A machine-learned model estimated all of the following values to approximate the stated functional; they are not calculations or measurements. Some random noise has been added.

The work of separation (relaxed, with the impurity staying on whichever surface gives the lower energy) obtained with surrogate r²SCAN+rVV10 for Cu3Au(111)/Co-terminated CoSi(111) with Ti at 0.38 monolayer coverage between film and substrate (remark: this method has passed no lab check, and failed one on pairs that react) is 3.06 J/m2.
With exchange and correlation described by surrogate DFT-r2SCAN, the interfacial work of separation (both surfaces relaxed, impurity retained by the one that binds it more strongly) for Ag(111) deposited over 8.4 atoms/nm² of O on LaInO3(010) (remark: not checked against measurements) is 1.4 J/m2.
The surrogate DFT-r2SCAN data give the relaxed work of adhesion for an interface holding an amount of Cl equivalent to 0.42 ML between Ru(0001) and C-terminated W2C(110) (remark: not checked against measurements) as 0.6 J/m2.
The surrogate r²SCAN+rVV10 functional places the relaxed work of separation for Pb(111) bonded to HfGeO4(112) with 11.7 atoms/nm² of Cl in between (remark: this method failed a lab check: a work of adhesion's change between two substrates) at 0.94 J/m2.
Estimated relaxed separation work (lower of the values for leaving the impurity on the film or on the substrate) for the Ni(111)/ZrSiO4(101) junction incorporating S at 13.6 atoms per nm² (remark: this method failed a lab check: a work of adhesion's change between two substrates) (surrogate r²SCAN+rVV10): 0.6 J/m2.
Q: What is the surrogate DFT-r2SCAN film-substrate work of separation (including relaxation, with the impurity remaining on the surface where it is more stable) for corundum-type Al2O3(0001) covered first with F at 0.16 monolayer coverage and then with Ag(111) (remark: not checked against measurements)? A: about 0.53 J/m2.
The value we adopt for the surrogate DFT-r2SCAN relaxed film-substrate work of separation of a film of Au(111) on baddeleyite-type ZrO2(001) with 10.6 atoms of S per square nanometre at the interface (remark: not checked against measurements) is about 0.0 J/m2.
With the surrogate DFT-r2SCAN functional, the interfacial work of separation for a layer of Sb(0001) on a substrate of Hf-terminated HfB2(0001) with 13.7 atoms of B per square nanometre sandwiched between them (remark: not checked against measurements) works out to 1.3 J/m2.
Modelling the interface between Ru(0001) and YVO4(110) containing N at a dose of 2.1e14 cm^-2 (remark: not checked against measurements) with surrogate DFT-r2SCAN, one finds that the impurity-modified work of separation is 0.5 J/m2.
The surrogate r²SCAN+rVV10 prediction for the relaxed work of adhesion of Sr(001) bonded to ZrC(001) with H at a dose of 7.0e14 cm^-2 in between (remark: this method has passed no lab check, and failed one on pairs that react) is 1.1 J/m2.
For reference, the surrogate DFT-r2SCAN relaxed separation energy per unit area for a layer of Al(001) on a substrate of HfC(110) with a sheet density of 7.7e14 N atoms per cm² sandwiched between them (remark: not checked against measurements) is 2.8 J/m2.
Going by surrogate DFT-r2SCAN, the relaxed separation work (lower of the values for leaving the impurity on the film or on the substrate) for Co(0001) on TiC(110) with Zr impurities at 3.8e14 cm⁻² between them (remark: not checked against measurements) should be 4.7 J/m2.
Surrogate DFT-r2SCAN predicts the relaxed work of separation (impurity left on the energetically preferred surface) for TiAl(101) on AlF3(01-12) with 0.20 ML of Cl where the two meet (remark: not checked against measurements) to be 0.31 J/m2.
Estimated relaxed separation work (lower of the values for leaving the impurity on the film or on the substrate) for the Ag(001)-on-BaF2(111) interface carrying an amount of Zr equivalent to 0.17 ML (remark: not checked against measurements) (surrogate DFT-r2SCAN): 0.77 J/m2.
For an interface holding N at a coverage of 0.56 ML between Mo(110) and Mo-terminated Mo2B(001) (remark: this method has passed no lab check, and failed one on pairs that react), the work of adhesion (energy per area to part the interface into relaxed surfaces, leaving the impurity where the energy is lower) at the surrogate r²SCAN+rVV10 level of theory is 4.4 J/m2.
Next is Cu(111) on Sr-terminated SrZrO3(101) with 11.9 atoms/nm² of P trapped beneath the film (remark: this method failed a lab check: a work of adhesion's change between two substrates), where surrogate r²SCAN+rVV10 puts the relaxed separation work at 0.58 J/m2.
This section concerns Ti(0001) on YF3(001) with Zr at a dose of 8.0e14 cm^-2 between them (remark: not checked against measurements), whose interfacial work of separation in surrogate DFT-r2SCAN is 1.00 J/m2.
